Gd2Ge2SO9 (Fd-3m), neutral O vacancy by ML-r2SCAN -> net magnetic moment of the vacancy supercell relative to the pristine supercell 0.002 Bohr magnetons
rhombohedral Cu4CaO8 (R-3m), V_O⁰ by ML-r2SCAN -> net magnetic moment of the vacancy supercell relative to the pristine supercell 0.009 Bohr magnetons
orthorhombic ZrMnC2 (Cmcm), V_C⁰ by ML-r2SCAN -> net magnetic moment of the vacancy supercell relative to the pristine supercell 0.463 Bohr magnetons
orthorhombic AlTi4LuO8 (Cccm), V_O⁰ by ML-r2SCAN -> net magnetic moment of the vacancy supercell relative to the pristine supercell 0.008 Bohr magnetons
tetragonal BeCdSe2 (P-4m2), V_Se⁰ by ML-r2SCAN -> net magnetic moment of the vacancy supercell relative to the pristine supercell 0.004 Bohr magnetons
monoclinic Hf3GeO8 (P2/m), V_O⁰ by ML-r2SCAN -> net magnetic moment of the vacancy supercell relative to the pristine supercell 0.000 Bohr magnetons
LaInCd (P63/mmc), neutral In vacancy by ML-r2SCAN -> net magnetic moment of the vacancy supercell relative to the pristine supercell -0.001 Bohr magnetons
rhombohedral Hg3Be2Lu10Se20 (R-3), V_Se⁰ by ML-r2SCAN+rVV10 -> net magnetic moment of the vacancy supercell relative to the pristine supercell 0.000 Bohr magnetons